ML-HSE06 predicts that rhombohedral Ag2PtBr6 (R-3) has an estimated band gap with spin-orbit coupling of 2.11 eV.
ML-HSE06 predicts that orthorhombic CsCuS (Cmcm) has an estimated band gap with spin-orbit coupling of 2.51 eV.
ML-r2SCAN predicts that hexagonal DyPtPb (P63mc) (remark: 4f levels left out) has an estimated band gap with spin-orbit coupling of 0.00 eV.
ML-r2SCAN predicts that Na3Sb3O6(TaO4)2 (P21/c) has an estimated band gap with spin-orbit coupling of 3.12 eV.
ML-HSE06 predicts that tetragonal AgAs2CuO2S2 (P-4m2) has an estimated band gap with spin-orbit coupling of 2.00 eV.
ML-HSE06 gives triclinic C16H12BrClO2Se (P-1) an estimated band gap with spin-orbit coupling of 3.69 eV.
ML-r2SCAN gives CsTlO2 (R-3m) an estimated band gap with spin-orbit coupling of 1.26 eV.
ML-r2SCAN+rVV10 gives LaZr2Bi3 (Immm) an estimated band gap with spin-orbit coupling of 0.00 eV.
ML-r2SCAN predicts that InMg2IrO6 (R3) has an estimated band gap with spin-orbit coupling of 0.13 eV.
ML-r2SCAN predicts that tetragonal Ba5Sr2Ta3O15 (I4/m) has an estimated band gap with spin-orbit coupling of 0.02 eV.
ML-r2SCAN predicts that orthorhombic V3NiPd3Pt3 (Pmm2) has an estimated band gap with spin-orbit coupling of 0.00 eV.
ML-r2SCAN gives orthorhombic Cs2AgAu (Amm2) an estimated band gap with spin-orbit coupling of 0.02 eV.